crystal	space group	functional	work function [eV]
(110) LiZn5N4 surface	P-42m, #111	ML-DFT-r2SCAN	4.66